Estimated by a model fitted to DFT

According to ML-predicted r2SCAN+rVV10, the Sc2C(01-11) (P-3m1)/SrN6(011) (Fddd) interface (remark: this method failed a lab check: work of separation) has a work of separation W_sep of 1.46 J/m².
According to ML-predicted r2SCAN+rVV10, P6/mmm TiB2(0001) on P-3m1 Mg3Sb2(0001) (remark: this method failed a lab check: work of separation) has a work of separation W_sep of 2.83 J/m².